Estimates for ideal, clean interfaces

formula, theory, remark, work of separation [J/m²]
cubic SrS(100)/tetragonal BPO₄(100) interface, ML-r²SCAN+rVV10, -, 0.42
cubic ZnSe(100)/rhombohedral NaLuS₂(10-14) interface, ML-r²SCAN+rVV10, -, 0.88
fcc Pd(111)/cubic LaH₂(111) interface, ML-r²SCAN+rVV10, -, 3.56
hexagonal Ti(10-10)/zinc-blende BeTe(110) interface, ML-r²SCAN+rVV10, this method failed a lab check: work of separation, 2.05
P6/mmm SrPd5(10-10) on P6/mmm ThNi2(0001), ML-r²SCAN+rVV10, -, 4.07
Fm-3m ZrC(100) on Im-3m Na(100), ML-r²SCAN+rVV10, -, 0.8
P4/mbm Nb3B2(110) on P63/mmc Hf3Al3C5(0001), ML-r²SCAN+rVV10, -, 3.62
cubic SrTiO₃(110)/cubic KBr(110) interface, ML-r²SCAN+rVV10, -, 0.51
Pd(001) on Ta2O5(111) (B-type pentoxide structure), ML-r²SCAN+rVV10, this method failed a lab check: a work of adhesion's change between two substrates, 1.11
B2 HoRh(110)/cubic Rb₂PtCl₆(110) interface, ML-r²SCAN+rVV10, this method failed a lab check: work of separation, 1.85
monoclinic Ni₃Sn₄(100)/rhombohedral KHoS₂(0001) interface, ML-r²SCAN+rVV10, this method failed a lab check: work of separation, 0.44
hexagonal Nb₂GaC(0001)/cubic HoTl(111) interface, ML-r²SCAN+rVV10, -, 3.22
cubic TiC(100)/monoclinic HfTe₃(001) interface, ML-r²SCAN+rVV10, -, 0.68
Im-3m Mo(110) on Pnma HfSi(210), ML-r²SCAN+rVV10, -, 3.99
ZrO₂(111) (baddeleyite type) with a Pd(001) overlayer, ML-r²SCAN+rVV10, this method failed a lab check: a work of adhesion's change between two substrates, 1.27
cubic PdCu₃(110)/kagome CoSn(0001) interface, ML-r²SCAN+rVV10, -, 3.15